Within ML-r2SCAN+rVV10, glassy As₂₃Si₄Te₆₅Zn₈ (remark: a learned potential made the glass) is found to have a formation energy of 0.03 eV/atom.